CrPdFe intermetallic (C2/c)
functional: ML-DFT-r2SCAN
elastic constant (C13): 89 GPa

Mg2Pd3Au2 intermetallic (C2/m)
functional: ML-DFT-r2SCAN
elastic constant (C13): 91 GPa

terbium silver gallium germanide (TbAg2GaGe) (P4mm)
functional: ML-DFT-r2SCAN
elastic constant (C13): 74 GPa

Ge1 Hf3 Ni15 Rh3 Zn4 (Cm)
functional: ML-DFT-r2SCAN
elastic constant (C13): 137 GPa